{"compound": "TlHf in contact with amorphous SiO2", "method": "ML-DFT-r2SCAN", "remark": "a learned potential made the glass; this method failed a lab check", "EWF [eV]": 3.97}
{"compound": "Ta3Tl in contact with amorphous Al2O3, with 7 O/nm² at the interface", "method": "ML-DFT-r2SCAN", "remark": "a learned potential made the glass; this method failed a lab check", "EWF [eV]": 4.44}
{"compound": "crystalline CrFe in contact with amorphous ZrO2", "method": "ML-DFT-r2SCAN", "remark": "a learned potential made the glass; this method failed a lab check", "EWF [eV]": 4.05}
{"compound": "Co3Pb in contact with amorphous Al2O3", "method": "ML-DFT-r2SCAN", "remark": "a learned potential made the glass; this method failed a lab check", "EWF [eV]": 4.33}
{"compound": "crystalline TaTiN2 in contact with amorphous SiO2", "method": "ML-DFT-r2SCAN", "remark": "a learned potential made the glass; this method failed a lab check", "EWF [eV]": 4.79}
{"compound": "Ba3Ni in contact with amorphous HfO2", "method": "ML-DFT-r2SCAN", "remark": "a learned potential made the glass; this method failed a lab check", "EWF [eV]": 3.24}
{"compound": "Ir3Zn in contact with amorphous ZrO2", "method": "ML-DFT-r2SCAN", "remark": "a learned potential made the glass; this method failed a lab check", "EWF [eV]": 4.53}
{"compound": "Al on amorphous ZrO2", "method": "ML-DFT-r2SCAN", "remark": "a learned potential made the glass; this method failed a lab check", "EWF [eV]": 3.65}
{"compound": "largely disordered IrLu in contact with amorphous Al2O3, with 4.5 O/nm² at the interface", "method": "ML-DFT-r2SCAN", "remark": "a learned potential made the glass; this method failed a lab check", "EWF [eV]": 3.67}
{"compound": "LuTi in contact with amorphous ZrO2", "method": "ML-DFT-r2SCAN", "remark": "a learned potential made the glass; this method failed a lab check", "EWF [eV]": 3.58}
{"compound": "Sb3V in contact with amorphous HfO2", "method": "ML-DFT-r2SCAN", "remark": "a learned potential made the glass; this method failed a lab check", "EWF [eV]": 4.52}
{"compound": "crystalline Tc3Al in contact with amorphous SiO2", "method": "ML-DFT-r2SCAN", "remark": "a learned potential made the glass; this method failed a lab check", "EWF [eV]": 4.40}
{"compound": "crystalline Mo3NbN4 on amorphous Al2O3", "method": "ML-DFT-r2SCAN", "remark": "a learned potential made the glass; this method failed a lab check", "EWF [eV]": 3.59}
{"compound": "Re3Ru in contact with amorphous Al2O3, with 2 O/nm² at the interface", "method": "ML-DFT-r2SCAN", "remark": "a learned potential made the glass; this method failed a lab check", "EWF [eV]": 4.57}
{"compound": "largely disordered LaRe on amorphous HfSiO4", "method": "ML-DFT-r2SCAN", "remark": "a learned potential made the glass; this method failed a lab check", "EWF [eV]": 3.60}
{"compound": "largely disordered TaLu on amorphous HfO2", "method": "ML-DFT-r2SCAN", "remark": "a learned potential made the glass; this method failed a lab check", "EWF [eV]": 3.45}